ML estimates for possibly hypothetical materials (not simulated directly):

When rhombohedral ScNi4Al3 in #166 is calculated with ML-DFT (r2SCAN), the formation enthalpy is -0.62 eV/atom.
When triclinic Rb2NpTe2RhSe4 in #1 is calculated with ML-r²SCAN+rVV10, the incompressibility is 27.7 GPa.
When a (211)-oriented cubic La4RhH12 surface in #229 is calculated with ML-DFT (r2SCAN), the specific surface energy is 0.82 J/m2.
When Sm2CrBC in Pnma is calculated with ML-DFT (r2SCAN), the incompressibility is 92 GPa.
We ran ML-DFT (r2SCAN) on Al/Cu site exchange in cubic CuAl in #221 (charge: 0) and found that its formation energy of a close antisite pair is 0.92 eV.
When orthorhombic IrGa3O6 in #36 is calculated with ML-r²SCAN+U, the estimated energy band gap is 1.15 eV.
We ran ML-hybrid DFT (HSE06) on the point defect Gd_Ba in orthorhombic Ba2Bi2O7 in #74 (remark: further charges may be stable; 4f levels left out) and found that its ε(+1/0) − Ev is 1.41 eV.
When P-3m1 CaZn2As2(0001) on P63/mmc Zr2InN(0001) is calculated with ML-r²SCAN+rVV10 (remark: this method failed a lab check), the work of separation W_sep is 2.62 J/m2.
We ran ML-HSE06 + SOC on In0.1875Al0.0625Ga0.75As/Al0.1875Ga0.8125Sb on In0.375Al0.625As(001) (remark: this method failed a lab check) and found that its conduction band offset of Al0.1875Ga0.8125Sb with respect to In0.1875Al0.0625Ga0.75As is 0.64 eV.
When Cr (110) on β-NaFeO2-type LiGaO2 (010) is calculated with ML-r²SCAN+rVV10 (remark: this method failed a lab check), the work of separation W_sep is 2.20 J/m2.
We ran ML-r²SCAN+U on spinel FeSc2S4 (remark: without LO-TO splitting) and found that its top zone-centre optical mode is 364 cm^-1.
When tetragonal Sc4NC in #109 is calculated with ML-hybrid DFT (HSE06), the estimated energy band gap is 0.00 eV.
When the point defect Cr_Cu in stannite Cu2BeSnS4 (in the growth that favours it most) is calculated with ML-r²SCAN with HSE06 band edges (remark: further charges may be stable), the formation energy (EF = Eg/2) is 1.63 eV.
When CoNi2GeRh2IrPt3 in P4mm is calculated with ML-DFT (r2SCAN), the G is 105 GPa.
When the (110) surface of HfCuAuAl in F-43m is calculated with ML-RPBE, the ΔE_O (RPBE) is -2.02 eV.
When monoclinic AgBiTe in #12 is calculated with ML-hybrid DFT (HSE06), the estimated energy band gap is 0.00 eV.